Machine-learning estimates, not calculations

HfO2, C in interstitial configuration in the +2 charge state, polar orthorhombic | ML-estimated HSE06 | energy barrier for diffusion (excluding formation): 1.14 eV
4H-SiC, nearest-neighbour configuration of the Sc_C substitutional defect and the O-on-Si substitution | ML-predicted HSE06 | energy lowering upon pairing, O_Si(0) + Sc_C(-1) → O_Si–Sc_C(-1): 2.98 eV